# Learned estimates of DFT results for possibly hypothetical materials

SnNTe3 (R3m), Te migration by the interstitial mechanism, path: the easiest | ML-r2SCAN+rVV10 on a learned potential's paths | migration barrier: 0.4 eV
BaₓCa₁₋ₓTiO₃ (x = 0.5)–NaTaₓSb₁₋ₓO₃ (x = 0.25) heterointerface on KNbO₃(001) | an ML model of a dielectric-dependent hybrid with spin–orbit coupling (remark: this method failed a lab check) | barrier height for holes going from the first layer to the second layer: 0.7 eV
ZrAl3 on α-Ga2O3(11-20) | ML-r2SCAN with HSE06 band edges (remark: this method failed a lab check) | n-type barrier height: 0.0 eV
ZrSnSe (P4/nmm), (Zr_Se + Se_Zr) defect complex, charge: 0 | ML-DFT-r2SCAN | ΔE for site exchange of a nearby atom pair: 5.4 eV